CrSn4AuSe9 (space group Fdd2) / ML-r2SCAN / density ρ: 6.18 g/cm3
Zn(C4H6N2)(HVO3) (space group P21/c) / ML-r2SCAN+rVV10 / density ρ: 2.20 g/cm3
AuBa6PdRh (space group P-31c, No. 163) / ML-r2SCAN / density ρ: 4.98 g/cm3
AlF6NaNi (space group Imma, No. 74) / ML-r2SCAN / density ρ: 3.44 g/cm3
Cu2NiZn2Zr5 (space group Pnma, No. 62) / ML-r2SCAN / density ρ: 7.23 g/cm3
Cr2Fe2BiSbTeS (space group I-4m2) / ML-r2SCAN / density ρ: 6.84 g/cm3
Ag12Ga12OsSe36Zn11 (space group Cm, No. 8) / ML-r2SCAN+rVV10 / density ρ: 5.73 g/cm3
In6NiScSr2 (space group P-3m1, No. 164) / ML-r2SCAN / density ρ: 6.17 g/cm3
As2PSb2Sc5 (space group C2/m, No. 12) / ML-r2SCAN+rVV10 / density ρ: 4.91 g/cm3
Al2Cu4Pt (space group I4/mmm, No. 139) / ML-r2SCAN / density ρ: 9.2 g/cm3
Rb4Sb3Se6SnTe2 (space group P2_1/c, No. 14) / ML-r2SCAN+rVV10 / density ρ: 4.81 g/cm3
In3K2ScTe6 (space group P-3m1, No. 164) / ML-r2SCAN+rVV10 / density ρ: 5.14 g/cm3
La2AuIn7 (space group P4mm) / ML-PBEsol / density ρ: 8.18 g/cm3
CrMnP2Sr (space group I-4m2, No. 119) / ML-r2SCAN / density ρ: 4.41 g/cm3
Ac4S3Sn (space group Cmmm, No. 65) / ML-r2SCAN+rVV10 / density ρ: 7.41 g/cm3
Au2AsBi2 (space group C2/m) / ML-r2SCAN / density ρ: 11.9 g/cm3